Estimates, from a fitted model

ML-estimated room-temperature thermal conductivity [W/(m K)]
In2BiSb: 1.7
CoI3: 1.1
LiGdTi2O6: 2.2
TeMgSb: 2.0
Rb3HoS3: 1.0
Fe0.95O0.3S0.7: 3.6
ZrOSn [F-43m, no. 216]: 19
In3W2Cl9: 1.5
Ba4Zr3O10: 2.8
AgRbI2: 0.33
Ga0.7Zn0.3CN2: 4.1
ICl5: 0.73
LaAlSe3 [Pnma, no. 62]: 1.1
Ta0.05Nb0.95CoNi: 20
K0.96Ba0.04As2Rh2: 14
Hg2S4Ge [Pnma]: 0.79